ML-DFT (r2SCAN) predicts that a neutral Ba vacancy in Co₃IrBa [Pnma] (Ba-rich) has a ΔEf of 2.28 eV.
ML-r2SCAN+rVV10 on a learned potential's paths predicts that Baᵢ diffusion in Ti₃Ba₂O₈ [C2/m] (ion charge: 2, path: the easiest) has a migration barrier of 0.68 eV.
ML-hybrid DFT (HSE06) gives LuB₆O₁₂H₃ [R3c] a clamped-ion dielectric permittivity ε(∞) of 2.55.
ML-DFT (r2SCAN) predicts that the (0001) SrTa₂O₁₁V₂ surface [R3̄m] has a valence band maximum below the vacuum level of 6.00 eV.